Formula	Symmetry	Case	Functional	Remark	Result
NbIr3 (100) [Pm-3m]/ZnSb (001) [Pbca] interface	-	-	ML-r²SCAN+rVV10 with HSE06 band edges	this method failed a lab check	electron barrier 0.55 eV
amorphous As15In8B77	-	-	ML-r²SCAN+rVV10	a learned potential made the glass	Young's modulus 138 GPa
ZrSi2O6	P-31m	-	ML-r2SCAN	-	electronic permittivity by r2SCAN 3.99
C9H11N3S2	P-1	(01-1)-oriented surface	ML-r2SCAN	-	ionization potential 5.19 eV
TlLi2AsS4	I-42m	neutral S vacancy, S-rich chemical potentials	ML-r²SCAN+rVV10	-	formation energy 0.99 eV
interface of In0.25Al0.0625Ga0.6875Sb with InAs grown on GaAs0.3125Sb0.6875(110)	-	-	ML-HSE06 + spin-orbit coupling	this method failed a lab check	electron barrier from the first layer into the second -0.77 eV
TiNi2Sb	I4/mmm	(001)-oriented surface	ML-r2SCAN	-	work function 4.56 eV
V14Ti7Ta4Si43	C222	-	ML-r2SCAN	-	estimated band gap 0.00 eV
Sn6NiSc2	Cmmm	-	ML-r2SCAN	-	bulk modulus 73 GPa
bilayer InGeTe3	-	-	ML-r²SCAN+rVV10	this method failed a lab check	work of separation 0.264 J/m²
NpCs5S6	P-1	temperature: 300	ML-r2SCAN	-	mean lattice thermal conductivity with one isotope of each element at 300 K by the Boltzmann equation in r2SCAN 0.48 W/(m K)
LaNb2Ga	P4/mmm	-	ML-r2SCAN	-	formation energy -0.14 eV/atom
Y3BC3	Cmcm	-	ML-r2SCAN	-	bulk modulus 118 GPa
GaScTe	P3m1	-	ML-r2SCAN	-	formation energy -0.83 eV/atom
Ni5Ga3 on Ge(110)	-	-	ML-r²SCAN with HSE06 band edges	this method failed a lab check	electron barrier 0.52 eV
amorphous In23.7W8.2Sr3.9O64.2	-	-	ML-r²SCAN+rVV10	a learned potential made the glass	formation energy -2.07 eV/atom
CuY3Te2	C2/m	-	ML-HSE06	-	estimated band gap 0.00 eV
Ga3WTa4	I4/mcm	-	ML-r2SCAN	-	formation energy -0.26 eV/atom
amorphous Ti17.3Hf16O66.7	-	-	ML-r²SCAN with HSE06's shift	a learned potential made the glass; this method failed a lab check	estimated Tauc gap 4.17 eV
TlSr2SbO6	I4/m	Ho atom occupying a Sr lattice site	ML-HSE06	further charges may be stable; 4f levels left out	transition level above valence band (+1/0) 2.31 eV
CaGaAlO4	Cmcm	neutral Ga vacancy, Ga-rich	ML-r2SCAN	-	formation energy 9.02 eV
R-3m NaYS2(10-11) on Pnma Sr3SiO(010), fit 3	-	-	ML-r²SCAN+rVV10 with HSE06 band edges	-	valence offset (film less substrate) -3.02 eV
AgIr2Y4	R-3m	-	ML-r2SCAN	-	estimated band gap 0.00 eV
VRuAs	F-43m	Cr on As's site	ML-r²SCAN with HSE06 band edges	further charges may be stable	transition level above valence band (+1/0) 0.44 eV